Surrogate-model predictions (not simulated directly):

Calculations on PrZrCl7 (space group #7) with ML-r2SCAN+rVV10 (remark: without LO-TO splitting) yield a top optical phonon of 349 cm-1.
Calculations on Ag3Cd3Ga(107) surface (space group #107) with ML-r2SCAN meta-GGA yield a surface energy of 0.67 J/m2.
Calculations on the (10-11) surface of Ca2Au15Sn2 (space group R-3m) with ML-RPBE yield an adsorption energy of O by RPBE of 0.75 eV.
With ML-r2SCAN meta-GGA, we obtain for Tl3PbAl7S13(11-20) surface (space group #161) an ionization energy of 5.78 eV.